Estimates for ideal, clean interfaces

formula & method & remark & ideal work of separation (W_sep) [J m-2] \\
\hline
P63/mmc Be(10-10) on Pnma PtSi(101) & ML-predicted r2SCAN+rVV10 & - & 2.89 \\
Fm-3m Al(100) on Pmn21 Cu2HgSiS4(110) & ML-predicted r2SCAN+rVV10 & this method failed a lab check: work of separation & 0.88 \\
C40 tantalum digermanide (10-10) with a fcc lead (100) overlayer & ML-predicted r2SCAN+rVV10 & - & 1.56 \\
rhombohedral calcium cyanamide (11-20) with an antifluorite dirhodium phosphide (110) overlayer & ML-predicted r2SCAN+rVV10 & this method failed a lab check: work of separation & 0.86 \\